Surrogate-model predictions

Calculations on Ag(111) on BaWO4(101) (scheelite structure) with ML-estimated r²SCAN+rVV10 (remark: this method failed a lab check: a work of adhesion's change between two substrates) yield a separation work of 0.45 J m⁻².